{"formula": "rhombohedral ScInO3", "sg": "R-3, No. 148", "case": "temperature: 300 K", "xc": "ML-r²SCAN", "isotopically pure lattice thermal conductivity [W/m-K]": 12}